Tl₂PuNpS₄ in P2/m, no. 10 / ML-r²SCAN+rVV10 / DOS effective mass m*_DOS (holes) 1.79 m₀
Cs₁₄Cd₂O₉ in P-3, no. 147 / ML-r2SCAN / DOS effective mass m*_DOS (holes) 10.0 m₀
KAgPb₂Br₆ in P1, no. 1 / ML-r²SCAN+rVV10 / DOS effective mass m*_DOS (holes) 1.77 m₀
Na₂YBiSe₄ in P2/m, no. 10 / ML-r2SCAN / DOS effective mass m*_DOS (holes) 1.27 m₀
Sr₂SiS₄ in Cmmm, no. 65 / ML-r²SCAN+rVV10 / DOS effective mass m*_DOS (holes) 1.57 m₀
Rb₂TcI₄Cl₂ in C2/m, no. 12 / ML-r²SCAN+rVV10 / DOS effective mass m*_DOS (holes) 1.70 m₀
FeY₂O₄ in C2/c, no. 15 / ML-r²SCAN+U / DOS effective mass m*_DOS (holes) 12.6 m₀
ZnPbSeS in P63/m / ML-r²SCAN+rVV10 / DOS effective mass m*_DOS (holes) 1.61 m₀
PrErO₃ in Pnma, no. 62 / ML-r2SCAN / DOS effective mass m*_DOS (holes) 3.06 m₀
ordered Ge₀.₈₇₅Si₀.₁₂₅O₂ in P2, no. 3 / ML-r2SCAN / DOS effective mass m*_DOS (holes) 8.8 m₀
Li₂SrZnI₈ in Cmmm, no. 65 / ML-r²SCAN+rVV10 / DOS effective mass m*_DOS (holes) 2.98 m₀
Ag₂ZnPdF₆ in C2/m, no. 12 / ML-r2SCAN / DOS effective mass m*_DOS (holes) 7.3 m₀
FrSbH2Cl8 in P-1 / ML-r²SCAN+rVV10 / DOS effective mass m*_DOS (holes) 8.4 m₀
K₃Li₃NiSn₂S₆ in C2/m, no. 12 / ML-r2SCAN / DOS effective mass m*_DOS (holes) 6.8 m₀
CsYS₂ in R-3m, no. 166 / ML-r²SCAN+rVV10 / DOS effective mass m*_DOS (holes) 2.03 m₀
C₈H₂₀AuClN₄O₂ in C2/c, no. 15 / ML-r²SCAN+rVV10 / DOS effective mass m*_DOS (holes) 8.1 m₀
Mn₄Ta₂O₉ in Pmc2₁, no. 26 / ML-r²SCAN+U / DOS effective mass m*_DOS (holes) 9.1 m₀
Tl₃TiSb₃S₈ in R-3m, no. 166 / ML-r²SCAN+rVV10 / DOS effective mass m*_DOS (holes) 0.69 m₀
SrBi₂B₄O₁₀ in P2₁/c, no. 14 / ML-r2SCAN / DOS effective mass m*_DOS (holes) 6.3 m₀
NaCaBO₃ in C2/c, no. 15 / ML-r2SCAN / DOS effective mass m*_DOS (holes) 4.4 m₀
Ca₂YSbO₆ in R-3, no. 148 / ML-r2SCAN / DOS effective mass m*_DOS (holes) 5.7 m₀
Cs₃RbCuPbBr₁₁ in P-1, no. 2 / ML-r²SCAN+rVV10 / DOS effective mass m*_DOS (holes) 5.1 m₀
K₃Na₃Sr₂Zn₂F₁₄ in P2₁/c, no. 14 / ML-r2SCAN / DOS effective mass m*_DOS (holes) 12.8 m₀
K₂(SeH)I in P2₁/m, no. 11 / ML-r²SCAN+rVV10 / DOS effective mass m*_DOS (holes) 4.0 m₀
Ba₂B₅O₉(OH) in P2₁/c, no. 14 / ML-r2SCAN / DOS effective mass m*_DOS (holes) 11.5 m₀
Rb₃(SeH)Se in P2₁/c, no. 14 / ML-r²SCAN+rVV10 / DOS effective mass m*_DOS (holes) 7.4 m₀
BaDyTi4O7 in Cmc21 / ML-r²SCAN+U / DOS effective mass m*_DOS (holes) 5.7 m₀
CsNaSnF₆ in Pbcn, no. 60 / ML-r2SCAN / DOS effective mass m*_DOS (holes) 20.8 m₀
NaSr₄B₃N₆ in Im-3m, no. 229 / ML-r2SCAN / DOS effective mass m*_DOS (holes) 1.93 m₀
MgIn₄P₄Te in P3m1, no. 156 / ML-r²SCAN+rVV10 / DOS effective mass m*_DOS (holes) 1.75 m₀
Mn₇CuAg₁₆Ge₈S₃₂ in Amm2, no. 38 / ML-r2SCAN / DOS effective mass m*_DOS (holes) 3.20 m₀
SrLuAgTe₂S in P2/m, no. 10 / ML-r2SCAN / DOS effective mass m*_DOS (holes) 0.63 m₀